Machine-learning estimates, not calculations

## cubic Ag(100) on top of cubic Co2MnGa(100)
ML-r2SCAN+rVV10 results
separation work: 3.31 J m-2

## P-421m BaSe3(001) on R-3c LaAlO3(01-12)
ML-r2SCAN+rVV10 results
separation work: 0.49 J m-2